These calculated values have been blurred a little, so none is exact.

The short answer is that the approximate r²SCAN (VASP, relaxed, k points: 4, spin orbit: False) impurity segregation energy from the bulk for the Sb-on-Si defect in atomic layer 2 (site 1, next to 4 Si atoms) of the Si/amorphous Pt$_{0.50}$Si$_{0.50}$ junction, sample 4 is about -1.04 eV.
As for the Ga-on-Si defect in atomic layer 5 (site 2, next to 4 Si atoms) of the Si/amorphous Ti$_{0.50}$Si$_{0.50}$ junction, sample 1, the impurity segregation energy from the bulk with approximate r²SCAN (VASP, relaxed, k points: 4) comes out at about -0.60 eV.
For P for Si in plane 3 (site 2, with 2 Ge and 2 Si as neighbours) at a contact of amorphous Ti0.50(Si,Ge)0.50 on Si0.5Ge0.5, sample 12, the impurity segregation energy from the bulk at the approximate r²SCAN (VASP, relaxed) level of theory is about -0.8 eV.
For the impurity segregation energy from the bulk of the Sb-on-Si defect in atomic layer 4 (site 3, next to 4 Si atoms) of the Si/amorphous Ni$_{0.50}$Si$_{0.50}$ junction, sample 4, approximate HSE06 + SOC yields about -0.67 eV.
Question: For In substituting for Si in atomic plane 2 of the interface between amorphous Ti$_{0.33}$(Si,Ge)0.67 and Si$_{0.5}$Ge$_{0.5}$ (site 1, coordinated by 1 Ge and 3 Si, sample 4), what is the impurity segregation energy from the bulk in approximate r²SCAN (VASP, relaxed)? Answer: about -1.0 eV.
Checked the approximate HSE06 + SOC impurity segregation energy from the bulk for As replacing Ge at site 2 of an amorphous Ti$_{0.62}$(Si,Ge)0.38 film in contact with Si$_{0.5}$Ge$_{0.5}$ (sample 2, coordination: 4 Ti, 1 Ge, 1 Si) and got -1.62 eV.
Our approximate HSE06 + SOC estimate of the impurity segregation energy from the bulk for B_Ge at the a-Ti$_{0.50}$(Si,Ge)0.50/Si$_{0.5}$Ge$_{0.5}$ interface (wide sample 6, plane 1, site 6, neighbors: 1 Ti, 1 Ge, 2 Si) is about -0.2 eV.
For the B-on-Si defect in atomic layer 2 (site 1, next to 4 Si atoms) of the Si/amorphous Ni$_{0.50}$Si$_{0.50}$ junction, sample 1, the approximate r²SCAN (VASP, relaxed) impurity segregation energy from the bulk is -0.24 eV.
Next is an amorphous Ti$_{0.50}$(Si,Ge)0.50 contact on Si$_{0.5}$Ge$_{0.5}$ (sample 4) with B in place of the plane-2 Si atom at site 2 (adjacent to 1 Ti, 1 Ge and 3 Si), where approximate HSE06 + SOC puts the impurity segregation energy from the bulk at about -1.1 eV.
